GaC<sub>4</sub>N<sub>2</sub>H<sub>4</sub>Cl<sub>3</sub> (C2/c, no. 15); ML-r2SCAN+rVV10; density-of-states mass m<sub>d</sub>* for holes 7.5 m₀
RbGeH (P21/m); ML-r2SCAN+rVV10; density-of-states mass m<sub>d</sub>* for holes 1.60 m₀
Fr<sub>2</sub>CuF<sub>4</sub> (Cmmm, no. 65); ML-r2SCAN meta-GGA; density-of-states mass m<sub>d</sub>* for holes 9.1 m₀
BiYTe<sub>3</sub> (R3m, no. 160); ML-r2SCAN+rVV10; density-of-states mass m<sub>d</sub>* for holes 0.90 m₀
Cr<sub>2</sub>GaC<sub>7</sub>N<sub>12</sub> (C2/m, no. 12); ML-r2SCAN meta-GGA; density-of-states mass m<sub>d</sub>* for holes 5.7 m₀
Li<sub>2</sub>Ac<sub>2</sub>As<sub>3</sub>Se<sub>5</sub>F<sub>13</sub> (I4<sub>1</sub>/a, no. 88); ML-r2SCAN meta-GGA; density-of-states mass m<sub>d</sub>* for holes 7.2 m₀
CsKAg2S2 (P21/m); ML-r2SCAN+rVV10; density-of-states mass m<sub>d</sub>* for holes 2.05 m₀
Ba<sub>3</sub>CaBi<sub>2</sub>O<sub>9</sub> (P-3m1, no. 164); ML-r2SCAN meta-GGA; density-of-states mass m<sub>d</sub>* for holes 5.9 m₀
K<sub>4</sub>Na<sub>2</sub>PSb (P-6m2, no. 187); ML-r2SCAN+rVV10; density-of-states mass m<sub>d</sub>* for holes 5.7 m₀
KVO(PO4) (P4/n); ML-r2SCAN+U; density-of-states mass m<sub>d</sub>* for holes 16.2 m₀
Cs<sub>3</sub>K<sub>2</sub>InBr<sub>6</sub> (C2/m, no. 12); ML-r2SCAN+rVV10; density-of-states mass m<sub>d</sub>* for holes 7.6 m₀
MgZnTe<sub>2</sub> (R3m, no. 160); ML-r2SCAN+rVV10; density-of-states mass m<sub>d</sub>* for holes 1.70 m₀